Estimates for ideal, clean interfaces

compound; method; remark; work of separation [J/m²]
Pm-3m ThTe(110) on I41/a CaZnF4(101); ML-r²SCAN+rVV10; this method failed a lab check: work of separation; 1.66